{"formula": "amorphous Hf82Fe18 oxide", "xc": "ML-r2SCAN+rVV10", "remark": "a learned potential made the glass", "ΔE_form [eV atom⁻¹]": -3.49}
{"formula": "amorphous B59Ti18Si16Al7 oxide", "xc": "ML-r2SCAN+rVV10", "remark": "a learned potential made the glass", "ΔE_form [eV atom⁻¹]": -2.76}
{"formula": "amorphous Nb₈₇Y₁₃", "xc": "ML-r²SCAN", "remark": "a learned potential made the glass", "ΔE_form [eV atom⁻¹]": 0.23}
{"formula": "amorphous H₁₃N₆Si₈₁ (density 2.265 g/cm³)", "xc": "ML-r2SCAN+rVV10", "remark": "a learned potential made the glass", "ΔE_form [eV atom⁻¹]": 0.14}
{"formula": "amorphous Fe70B24Ge6 oxide", "xc": "ML-r2SCAN+rVV10", "remark": "a learned potential made the glass", "ΔE_form [eV atom⁻¹]": -2.16}
{"formula": "amorphous TeO₂-BaO (molar ratio 83:17)", "xc": "ML-r2SCAN+rVV10", "remark": "a learned potential made the glass", "ΔE_form [eV atom⁻¹]": -1.41}
{"formula": "amorphous Si47B29Mg24 oxynitride with 24% N", "xc": "ML-r2SCAN+rVV10", "remark": "a learned potential made the glass", "ΔE_form [eV atom⁻¹]": -2.37}
{"formula": "amorphous Zr43La38Co19 oxide", "xc": "ML-r2SCAN+rVV10", "remark": "a learned potential made the glass", "ΔE_form [eV atom⁻¹]": -3.45}
{"formula": "amorphous As₃₂Ge₂₆Se₂₄Sb₁₈", "xc": "ML-r2SCAN+rVV10", "remark": "a learned potential made the glass", "ΔE_form [eV atom⁻¹]": 0.02}
{"formula": "amorphous Nb₃₀Se₂₈Al₂₄Sb₁₈", "xc": "ML-r2SCAN+rVV10", "remark": "a learned potential made the glass", "ΔE_form [eV atom⁻¹]": -0.46}
{"formula": "amorphous Al₂O₃-La₂O₃-ZrO₂-Nb₂O₅ (molar ratio 61.1:18.5:14.8:5.6)", "xc": "ML-r2SCAN+rVV10", "remark": "a learned potential made the glass", "ΔE_form [eV atom⁻¹]": -3.37}
{"formula": "amorphous As₅₆Te₃₁Ga₁₀Ge₃", "xc": "ML-r2SCAN+rVV10", "remark": "a learned potential made the glass", "ΔE_form [eV atom⁻¹]": 0.02}
{"formula": "amorphous In22Se51S27", "xc": "ML-r2SCAN+rVV10", "remark": "a learned potential made the glass", "ΔE_form [eV atom⁻¹]": -0.25}
{"formula": "amorphous La₇₇Al₂₃ (density 2.266 g/cm³)", "xc": "ML-r2SCAN+rVV10", "remark": "a learned potential made the glass", "ΔE_form [eV atom⁻¹]": -0.06}
{"formula": "amorphous B₂O₃-ZrO₂-In₂O₃ (molar ratio 36.2:42.5:21.3)", "xc": "ML-r2SCAN+rVV10", "remark": "a learned potential made the glass", "ΔE_form [eV atom⁻¹]": -2.68}
{"formula": "amorphous La₀.₄₆Y₀.₂₃Sr₀.₁₆Zr₀.₁₅O₀.₉₃N₀.₃₈", "xc": "ML-r2SCAN+rVV10", "remark": "a learned potential made the glass", "ΔE_form [eV atom⁻¹]": -2.94}
{"formula": "amorphous Al22Te51S27", "xc": "ML-r2SCAN+rVV10", "remark": "a learned potential made the glass", "ΔE_form [eV atom⁻¹]": -0.43}
{"formula": "amorphous Ti51Al41Hf8 oxide", "xc": "ML-r2SCAN+rVV10", "remark": "a learned potential made the glass", "ΔE_form [eV atom⁻¹]": -3.31}
{"formula": "amorphous Sb27Ga12Te61", "xc": "ML-r2SCAN+rVV10", "remark": "a learned potential made the glass", "ΔE_form [eV atom⁻¹]": -0.08}
{"formula": "amorphous Si25B29Co36Nb10", "xc": "ML-r²SCAN", "remark": "a learned potential made the glass", "ΔE_form [eV atom⁻¹]": -0.20}
{"formula": "amorphous Al₂O₃-SnO₂-ZnO (molar ratio 41.8:38.3:19.9)", "xc": "ML-r2SCAN+rVV10", "remark": "a learned potential made the glass", "ΔE_form [eV atom⁻¹]": -2.55}
{"formula": "amorphous Si53Ba27B10Ge10 oxide", "xc": "ML-r2SCAN+rVV10", "remark": "a learned potential made the glass", "ΔE_form [eV atom⁻¹]": -2.91}
{"formula": "amorphous TiO₂-SnO₂ (molar ratio 79:21)", "xc": "ML-r2SCAN+rVV10", "remark": "a learned potential made the glass", "ΔE_form [eV atom⁻¹]": -3.00}
{"formula": "amorphous Sb₃₆Ge₃₆S₂₂Ga₆", "xc": "ML-r2SCAN+rVV10", "remark": "a learned potential made the glass", "ΔE_form [eV atom⁻¹]": -0.03}